# Predictions of a model fitted to DFT for materials that may not exist (not calculations)

[ML-r2SCAN] SrLu2NiO5 (space group Pnma): estimated energy gap = 2.02 eV
[ML-r2SCAN] ScPt5 (space group F-43m): ρ(300 K) = 34.6 uOhm cm